Machine-learning estimates, not calculations

compound, method, work per unit area to separate the interface into two free surfaces [J m⁻²]
tricalcium tungstate (10-1) [P21/c] covered by calcium monophosphide (10-10) [P-62m], ML-estimated r2SCAN+rVV10, 2.06
Fm-3m NbN(100) on Pm-3m Ni3Ge(100), ML-estimated r2SCAN+rVV10, 3.48